These calculated values have been blurred a little, so none is exact.

According to approximate HSE06, the binding energy (positive if they attract) (W_Hf(0) + v_O(+2) → W_Hf–v_O(+2)) for W on Hf's site next to a vacancy of O in HfZrO4 (Pc, an ordered alloy) equals about 0.60 eV.
The short answer is that the approximate HSE06 binding energy (positive if they attract) (Fermi level at the conduction band's bottom) for the $\mathrm{O_{i}}$–$\mathrm{Ti_{In}}$ center in bixbyite In$_{2}$O$_{3}$ is about 1.3 eV.
Method: approximate HSE06; property: binding energy (positive if they attract) (Fermi level at the valence band's top); structure: the $\mathrm{H_{i}}$–$\mathrm{v_{Zn}}$ center in InGaZnO$_{4}$ (#10, ordered arrangement of the alloy atoms) (remark: the host may rearrange around v_Zn–H_i(+2); a lower state of v_Zn–H_i(+2) may be missing; the host may rearrange around v_Zn(+1); a lower state of v_Zn(+1) may be missing); value: 0.87 eV.
Turning to P on Ge's site next to a vacancy of Ge in alpha-quartz GeO2 (P3121) (remark: P_Ge–v_Ge(-3) may not be converged; P_Ge–v_Ge can rearrange into a lower defect; v_Ge(-4) may not be converged; v_Ge can rearrange into a lower defect), the approximate r2SCAN binding energy (positive if they attract) (P_Ge(+1) + v_Ge(-4) → P_Ge–v_Ge(-3)) amounts to 2.16 eV.
The approximate HSE06 functional places the binding energy (positive if they attract) (N_Te(-1) + v_Te(+2) → N_Te–v_Te(+1)) for N on Te's site next to a vacancy of Te in ZnTe (F-43m) (remark: N_Te–v_Te can rearrange into a lower defect; v_Te can rearrange into a lower defect) at 1.0 eV.
What does approximate PBE0 give for the binding energy (positive if they attract) (Ti_Hf(-1) + H_i(+1) → Ti_Hf–H_i(0)) of the $\mathrm{H_{i}}$–$\mathrm{Ti_{Hf}}$ center in baddeleyite-type HfO$_{2}$? about 0.62 eV.
Note that the approximate HSE06 binding energy (positive if they attract) (Hf_Al(+1) + H_i(+1) → Hf_Al–H_i(+2)) for Hf on Al's site next to interstitial H in theta-Al2O3 (C2/m) is about -0.2 eV.
The approximate HSE06 functional places the binding energy (positive if they attract) (B_C(-1) + O_C(0) → B_C–O_C(-1)) for B on C's site next to O on C's site in 4H-SiC (P63mc) at about 0.28 eV.
